Estimates for ideal, clean interfaces

ML-r²SCAN+rVV10 gives the Pnma Ru4Si3 (001)/P4mm BaTiO3 (100) interface (remark: this method failed a lab check: work of separation) a work of separation of 1.95 J/m².

ML-r²SCAN+rVV10 predicts that the P-3m1 AgScSe2 (10-10)/Pnma GeSe (100) interface has a work of separation of 0.33 J/m².

ML-r²SCAN+rVV10 predicts that the Cmcm ScSi (010)/C2/m Nb2Se (100) interface has a work of separation of 1.84 J/m².

ML-r²SCAN+rVV10 gives R-3m Bi3Se4(0001) on P-31c Ti3O(0001) a work of separation of 3.26 J/m².

ML-r²SCAN+rVV10 predicts that the Fd-3m ScNi2 (110)/Pm-3m PrCd (111) interface has a work of separation of 2.89 J/m².

ML-r²SCAN+rVV10 predicts that the Fm-3m CoSi2 (111)/P63mc ZnS (10-10) interface (remark: this method failed a lab check: work of separation) has a work of separation of 1.12 J/m².

ML-r²SCAN+rVV10 predicts that R3m NiS(11-20) on Fddd Sc2Se3(001) (remark: this method failed a lab check: work of separation) has a work of separation of 1.03 J/m².

ML-r²SCAN+rVV10 predicts that the I4/mmm In (101)/I4/mmm Rb2CaH4 (001) interface (remark: this method failed a lab check: work of separation) has a work of separation of 0.45 J/m².

ML-r²SCAN+rVV10 gives the R32 Ni3S2 (10-11)/Fm-3m CrN (100) interface (remark: this method failed a lab check: work of separation) a work of separation of 1.57 J/m².

ML-r²SCAN+rVV10 gives the Fm-3m Ir (100)/Pnma ThS2 (100) interface (remark: this method failed a lab check: work of separation) a work of separation of 2.42 J/m².

ML-r²SCAN+rVV10 gives R-3m PtCoO2(0001) on Pm-3m NbO(100) a work of separation of 6.25 J/m².

ML-r²SCAN+rVV10 gives P21/c Co2Al9(101) on Pmn21 WTe2(001) a work of separation of 1.12 J/m².

ML-r²SCAN+rVV10 predicts that the Cc Ga2Se3 (010)/R-3m RbPrSe2 (10-14) interface has a work of separation of 0.56 J/m².

ML-r²SCAN+rVV10 gives the Pnma PdSi (101)/Im-3m W (110) interface a work of separation of 4.1 J/m².

ML-r²SCAN+rVV10 gives the P21/m TaS3 (10-2)/Pbam Ca2SnO4 (111) interface (remark: this method failed a lab check: work of separation) a work of separation of 0.57 J/m².

ML-r²SCAN+rVV10 gives the Pm-3m TmMg (100)/P21/c LaTaO4 (001) interface (remark: this method failed a lab check: work of separation) a work of separation of 1.72 J/m².

ML-r²SCAN+rVV10 gives P6/mmm SrAg5(0001) on Fm-3m Ag(100) a work of separation of 2.14 J/m².

ML-r²SCAN+rVV10 predicts that P4/mmm TaRu(110) on P63/mmc Ti2AlN(0001) has a work of separation of 5.37 J/m².

ML-r²SCAN+rVV10 gives the Fm-3m Co2FeAl (111)/F-43m CdS (111)A interface (remark: this method failed a lab check: work of separation) a work of separation of 1.99 J/m².

ML-r²SCAN+rVV10 gives the HfSi2 (111) (C49 type)/Pt (001) interface (remark: this method has passed no lab check, and failed one on pairs that react) a work of separation of 4.69 J/m².

ML-r²SCAN+rVV10 predicts that Ta(110) on HfO2(111) (baddeleyite structure) (remark: this method failed a lab check: a work of adhesion's change between two substrates) has a work of separation of 2.26 J/m².

ML-r²SCAN+rVV10 predicts that the Fm-3m Cu (110)/Fd-3m ZnAl2S4 (110) interface (remark: this method failed a lab check: work of separation) has a work of separation of 1.35 J/m².

ML-r²SCAN+rVV10 predicts that the Fm-3m Al (110)/P63/mmc AuSn (10-11) interface has a work of separation of 1.93 J/m².

ML-r²SCAN+rVV10 gives the P-62m TaN (10-11)/Fdd2 Sr3P4 (010) interface (remark: this method failed a lab check: work of separation) a work of separation of 1.73 J/m².